{"formula": "Ca2Ga2O5", "sg": "Ima2, #46", "xc": "ML-r2SCANh", "predicted energy gap [eV]": 3.84}
{"formula": "Pr2Mg6Mn2Te11", "sg": "P21, #4", "case": "temperature: 300 K", "xc": "ML-r2SCAN+rVV10", "phonon thermal conductivity of the isotopically pure crystal [W/m·K]": 1.33}
{"formula": "glassy aluminum silicon yttrium boron oxynitride (Al0.44Si0.26Y0.26B0.04O0.902N0.486)", "xc": "ML-r2SCAN+rVV10", "remark": "a learned potential made the glass", "gravimetric density [g/cm³]": 3.63}
{"formula": "glassy Bi0.5Si0.4Ti0.1O1.75", "xc": "ML-r2SCAN+rVV10", "remark": "a learned potential made the glass", "gravimetric density [g/cm³]": 6.04}
{"formula": "Si3C2S2", "sg": "P42/nmc", "xc": "ML-r2SCAN+rVV10", "hole effective mass m_h* [m0]": 0.86}
{"formula": "Tl9Sn3O2", "sg": "P4/mmm, #123", "xc": "ML-r2SCAN+rVV10", "E_form [eV/atom]": -0.29}
{"formula": "Mg3AlNi3B2S2", "sg": "P3m1, #156", "xc": "ML-r²SCAN", "orientation-averaged linear expansion coefficient α(300 K) [ppm/°C]": 12.5}
{"formula": "Mg2Nb2VO8", "sg": "C2/c, #15", "xc": "ML-r2SCAN+U", "E_form [eV/atom]": -2.94}
{"formula": "P-31c Ti6O(0001) on an I4/mcm KN3(112) substrate", "xc": "ML-r2SCAN+rVV10 with HSE06 band edges", "remark": "this method failed a lab check", "n-type barrier height [eV]": 1.61}
{"formula": "CuCa14NiO16", "sg": "Pmmm", "xc": "ML-r2SCAN+U", "CBM effective mass [m0]": 6.0}
{"formula": "ZnIn3Sn (010)", "sg": "P21/c, #14", "xc": "ML-r²SCAN", "work function φ [eV]": 4.07}
{"formula": "a-Ni0.62P0.38", "xc": "ML-r²SCAN", "remark": "a learned potential made the glass; the modulus is about 15% above a fully relaxed glass's", "Young's modulus (Y) [GPa]": 123}
{"formula": "Li3Np4In5I5Cl19", "sg": "I4mm", "xc": "ML-HSE", "predicted energy gap [eV]": 2.10}
{"formula": "Cu3Se2 (10-11)", "sg": "R32, #155", "xc": "ML-RPBE", "ΔE_CO* (RPBE) [eV]": -0.57}
{"formula": "Ba3SrNb3Cu4As3O21", "sg": "Cm", "case": "Cl on O's site", "xc": "ML-r2SCAN with HSE06 band edges", "remark": "further charges may be stable", "(+/0) defect level above the top of the valence band [eV]": 1.53}
{"formula": "glassy P0.49Al0.23Sn0.2Lu0.08O2.09", "xc": "ML-r²SCAN", "remark": "a learned potential made the glass", "zero-frequency dielectric constant": 6.90}